# Machine-learning estimates for materials that may not exist

ML-r2SCAN gives Ti2VBN (space group P4/mmm) an interband contribution to ε2 at 5 eV of 8.9. ML-r2SCAN predicts that Ti6Ge2Ga (space group P-62m) has an interband contribution to ε2 at 5 eV of 7.96. ML-r2SCAN predicts that Fe2CoNi (space group Pmn2_1) has an interband contribution to ε2 at 5 eV of 5.56. ML-r2SCAN predicts that Ca2Ru2Zn (space group C2/c) has an interband contribution to ε2 at 5 eV of 4.80. ML-r²SCAN+rVV10 predicts that Y8ScSb3Te4 (space group R-3m) has an interband contribution to ε2 at 5 eV of 9.3. ML-r2SCAN predicts that LaRu4InAl2 (space group C2/m) has an interband contribution to ε2 at 5 eV of 7.56. ML-r2SCAN gives Co2ZnSb (space group P-3m1) an interband contribution to ε2 at 5 eV of 9.9. ML-r2SCAN predicts that RhIr2Sn2 (space group P-3m1) has an interband contribution to ε2 at 5 eV of 9.5. ML-r2SCAN predicts that MgAuO5 (space group P4/mmm) has an interband contribution to ε2 at 5 eV of 1.87. ML-r2SCAN predicts that CaPdAl6 (space group P4/mmm) has an interband contribution to ε2 at 5 eV of 4.73. ML-r²SCAN+rVV10 predicts that ZrBi (space group Cmcm) has an interband contribution to ε2 at 5 eV of 12.4. ML-r2SCAN predicts that Y2RhAu (space group Amm2) has an interband contribution to ε2 at 5 eV of 6.01. ML-r2SCAN gives AlPt5Si (space group P4/mmm) an interband contribution to ε2 at 5 eV of 7.04. ML-r2SCAN gives MgCsIn4 (space group I4/mcm) an interband contribution to ε2 at 5 eV of 2.06. ML-r2SCAN predicts that ScFe3N (space group Pm-3m) has an interband contribution to ε2 at 5 eV of 8.27. ML-r2SCAN predicts that Ca2RhTe3Ga4 (space group P-4m2) has an interband contribution to ε2 at 5 eV of 8.41.